Calculated results with some random noise added

{"compound": "monoclinic zirconium dioxide", "space_group": "P21/c, #14", "system": "O-vacancy-assisted migration of O-site S, q = +2", "method": "approximate HSE06", "energy barrier for migration within the (1 0 0) plane [eV]": 2.31}
{"compound": "HfO2", "space_group": "Pca21", "system": "C on O's site next to C on O's site", "method": "approximate HSE06", "remark": "a level of C_O–C_O may be missing", "binding energy of the complex for EF at midgap (energy cost of separating the pair) [eV]": 5.52}
{"compound": "wurtzite aluminum nitride", "space_group": "P63mc, #186", "system": "pair made of Hf substituting for Al and an Al vacancy (Hf_{Al}–V_{Al})", "method": "approximate HSE06", "remark": "v_Al can rearrange into a lower defect", "binding energy of the complex for (Hf_{Al}–V_{Al})^0 from Hf_{Al}^+ + V_{Al}^- (energy cost of separating the pair) [eV]": 1.49}
{"compound": "monoclinic HZO", "space_group": "Pc, #7", "system": "pair made of Si substituting for Hf and Ta substituting for Hf (Si_{Hf}–Ta_{Hf}), long-range-ordered alloy", "method": "approximate HSE06", "charge-state transition level (+/−) referenced to the VBM [eV]": 4.2}
{"compound": "wurtzite GaN", "space_group": "P63mc", "system": "Sc on Ga's site next to a vacancy of N", "method": "approximate HSE06", "charge-state transition level (+/0) referenced to the VBM [eV]": 2.82}
{"compound": "diamond cubic silicon", "system": "pair made of Au at a substitutional site and P at a substitutional site (Au_{Si}–P_{Si})", "method": "approximate HSE06", "binding energy of the complex for (Au_{Si}–P_{Si})^+ from Au_{Si}^0 + P_{Si}^+ (energy cost of separating the pair) [eV]": 0.55}
{"compound": "4H-silicon carbide", "space_group": "P63mc, #186", "system": "Si-vacancy-assisted migration of Si-site As, q = +1", "method": "approximate r²SCAN", "remark": "The program warned of excitonic_instability at the lowest form or on the highest hop, so an electronic state may not be the lowest; At the highest saddle the closed shell isn't the lowest electronic state; If the spin changes on the way, to 2 unpaired electrons, the barrier in r2SCAN could be as low as 5.51 eV", "migration barrier at least along [1 2 0] [eV]": 5.91}